Surrogate-model predictions

- cubic Nb3Pt(111) deposited on body-centered cubic K(111): ML-estimated r2SCAN+rVV10 W_sep 1.2 J/m2
- Pnma CaTiO3(100) on Fddd InOF(101): ML-estimated r2SCAN+rVV10 W_sep 1.4 J/m2
- tetragonal Ti2N(110) deposited on antifluorite Rh2P(111): ML-estimated r2SCAN+rVV10 W_sep 4.4 J/m2
- B2 YbIn(111) deposited on hexagonal MoS2(0001): ML-estimated r2SCAN+rVV10 (remark: this method failed a lab check: work of separation) W_sep 1.1 J/m2
- face-centered cubic Th(100) deposited on cubic HfO2(111): ML-estimated r2SCAN+rVV10 (remark: this method failed a lab check: work of separation) W_sep 1.2 J/m2
- orthorhombic Mo2C(010) deposited on body-centered cubic Nb(111): ML-estimated r2SCAN+rVV10 W_sep 5.4 J/m2
- cubic ZrB12(110) deposited on cubic Y2O3(110): ML-estimated r2SCAN+rVV10 (remark: this method failed a lab check: work of separation) W_sep 2.5 J/m2
- tetragonal Nb5Te4(110) deposited on tetragonal ZrSiSe(001): ML-estimated r2SCAN+rVV10 W_sep 0.4 J/m2
- CsCl-type HoRh(111) deposited on tetragonal Co2B(101): ML-estimated r2SCAN+rVV10 W_sep 3.8 J/m2
- Fd-3m Ge(100) on P31c Ge3N4(10-10): ML-estimated r2SCAN+rVV10 W_sep 2.3 J/m2
- orthorhombic NiGe(001) deposited on B2 YbIn(100): ML-estimated r2SCAN+rVV10 W_sep 2.3 J/m2
- tetragonal HfH2(112) deposited on tetragonal TaP(103): ML-estimated r2SCAN+rVV10 W_sep 2.6 J/m2
- hexagonal Ti2GaC(0001) deposited on monoclinic ZrSe3(001): ML-estimated r2SCAN+rVV10 (remark: this method failed a lab check: work of separation) W_sep 3.3 J/m2
- Cmcm YSi(010) on Cmcm CaPtO3(010): ML-estimated r2SCAN+rVV10 (remark: this method failed a lab check: work of separation) W_sep 4.7 J/m2
- orthorhombic Ir2Si(010) deposited on cubic BaZrO3(110): ML-estimated r2SCAN+rVV10 (remark: this method failed a lab check: work of separation) W_sep 1.6 J/m2
- monoclinic CuAl(10-1) deposited on face-centered cubic Al(110): ML-estimated r2SCAN+rVV10 W_sep 2.5 J/m2